Estimated by a model fitted to DFT

According to estimated HSE06, interstitial F and a single N atom replacing F on neighbouring sites in fluorite CaF2 (remark: shallow levels aren't counted) has a ε(+3/+2) referenced to the valence band edge of 0.77 eV.

According to ML-predicted HSE06, the Ga_Zn-Zn_O pair in crystalline InGaZnO4, with Ga and Zn ordered in rows has a binding energy (positive if they attract) (between neutral defects) of 1.55 eV.

According to surrogate HSE06, Ca on the Ge sublattice with Sn occupying one Ge site as its nearest neighbour in diamond-cubic Ge has a complex binding energy with E_F at mid-gap of 0.03 eV.

According to ML-HSE06, a nearest-neighbor pair of a Fe interstitial and an extra, interstitial C atom in monoclinic ZrO2 [P21/c] has a fixed-charge binding energy for C_i(-2) + Fe_i(+1) → C_i–Fe_i(-1) of 1.33 eV.